ML estimates for materials that may not exist (not simulated directly)

[ML-DFT-HSE06] a-Sr0.59Si0.26Sc0.15Ox (remark: a learned potential made the glass): estimated gap with tail states = 4.8 eV
[ML-DFT-r2SCAN] amorphous Sb71Ta22Sc7 oxynitride with 5% N (remark: a learned potential made the glass): estimated gap with tail states = 2.6 eV
[ML-r2SCAN+D3] amorphous As31Ge6Se33Te30 (remark: a learned potential made the glass): estimated gap without tail states = 1.3 eV
[ML-DFT-HSE06] a-Ga–Sb–Se (6 at.% Ga, 26 at.% Sb and 68 at.% Se) (remark: a learned potential made the glass): estimated gap without tail states = 1.5 eV
[ML-DFT-r2SCAN] a-SiMgOx (Si:Mg = 83:17) (remark: a learned potential made the glass): estimated gap with tail states = 4.6 eV
[ML-DFT-HSE06] a-Y-Si-Sc-O-N (cation ratio Y:Si:Sc = 35:33:32, N/(N+O) = 0.1) (remark: a learned potential made the glass): estimated gap with tail states = 4.7 eV
[ML-DFT-HSE06] amorphous Sb53Al24La23 oxynitride with 21% N (remark: a learned potential made the glass): estimated gap with tail states = 3.3 eV
[ML-DFT-HSE06] amorphous Ge88Al12 oxide (remark: a learned potential made the glass): estimated gap with tail states = 4.8 eV
[ML-DFT-HSE06] a-Al–Se (8 at.% Al and 92 at.% Se) (remark: a learned potential made the glass): estimated gap without tail states = 2.1 eV
[ML-r2SCAN+D3] a-Ge–As–Se–S (9 at.% Ge, 11 at.% As, 69 at.% Se and 11 at.% S) (remark: a learned potential made the glass): estimated gap without tail states = 1.7 eV
[ML-r2SCAN+D3] a-Ga–Ge–Si–Se (11 at.% Ga, 36 at.% Ge, 12 at.% Si and 41 at.% Se) (remark: a learned potential made the glass): estimated gap without tail states = 1.5 eV
[ML-DFT-r2SCAN] amorphous Si60Al28Y12 oxynitride with 9% N (remark: a learned potential made the glass): estimated gap with tail states = 4.0 eV
[ML-DFT-r2SCAN] a-Al0.47Si0.32Sr0.21Ox (remark: a learned potential made the glass): estimated gap with tail states = 4.3 eV
[ML-DFT-HSE06] a-Si0.55La0.4Ti0.05Ox (remark: a learned potential made the glass): estimated gap with tail states = 5.3 eV
[ML-DFT-HSE06] a-Si–As–Se–S (9 at.% Si, 19 at.% As, 43 at.% Se and 29 at.% S) (remark: a learned potential made the glass): estimated gap without tail states = 2.6 eV
[ML-r2SCAN+D3] amorphous Sb30Ge19Se14Ga37 (remark: a learned potential made the glass): estimated gap without tail states = 1.3 eV
[ML-DFT-HSE06] a-SiTaYOx (Si:Ta:Y = 78:17:5) (remark: a learned potential made the glass): estimated gap with tail states = 5.4 eV
[ML-DFT-r2SCAN] a-Si-Al-Sc-O-N (cation ratio Si:Al:Sc = 69:24:7, N/(N+O) = 0.23) (remark: a learned potential made the glass): estimated gap with tail states = 3.4 eV
[ML-DFT-HSE06] a-Ge–Si–Te–S (37 at.% Ge, 21 at.% Si, 30 at.% Te and 12 at.% S) (remark: a learned potential made the glass): estimated gap without tail states = 1.5 eV
[ML-DFT-r2SCAN] a-Mg-Te-Sc-O-N (cation ratio Mg:Te:Sc = 42:33:25, N/(N+O) = 0.23) (remark: a learned potential made the glass): estimated gap with tail states = 2.4 eV
[ML-DFT-HSE06] amorphous Si52Y48 oxide (remark: a learned potential made the glass): estimated gap with tail states = 5.7 eV
[ML-DFT-HSE06] a-Si0.7La0.19Ti0.11Ox (remark: a learned potential made the glass): estimated gap with tail states = 5.0 eV
[ML-DFT-HSE06] a-Sb–Te–Se (22 at.% Sb, 47 at.% Te and 31 at.% Se) (remark: a learned potential made the glass): estimated gap without tail states = 1.2 eV
[ML-DFT-HSE06] amorphous Si51La32Y17 oxynitride with 40% N (remark: a learned potential made the glass): estimated gap with tail states = 4.1 eV
[ML-DFT-HSE06] a-Ga-Ta-Mg-O-N (cation ratio Ga:Ta:Mg = 71:19:10, N/(N+O) = 0.3) (remark: a learned potential made the glass): estimated gap with tail states = 3.5 eV
[ML-DFT-HSE06] a-Si0.38Ta0.37Sr0.25Ox (remark: a learned potential made the glass): estimated gap with tail states = 5.1 eV
[ML-DFT-r2SCAN] amorphous Ti48Al35La17 oxynitride with 40% N (remark: a learned potential made the glass): estimated gap with tail states = 2.3 eV
[ML-DFT-HSE06] a-As–Te–Se (28 at.% As, 61 at.% Te and 11 at.% Se) (remark: a learned potential made the glass): estimated gap without tail states = 1.3 eV
[ML-DFT-HSE06] a-SiMgTiOx (Si:Mg:Ti = 81:12:7) (remark: a learned potential made the glass): estimated gap with tail states = 4.6 eV
[ML-DFT-r2SCAN] a-SiLaOx (Si:La = 84:16) (remark: a learned potential made the glass): estimated gap with tail states = 4.6 eV
[ML-DFT-r2SCAN] a-Si-La-O-N (cation ratio Si:La = 95:5, N/(N+O) = 0.12) (remark: a learned potential made the glass): estimated gap with tail states = 3.8 eV
[ML-DFT-HSE06] a-Sc0.38Si0.3Sr0.2Ti0.12Ox (remark: a learned potential made the glass): estimated gap with tail states = 4.8 eV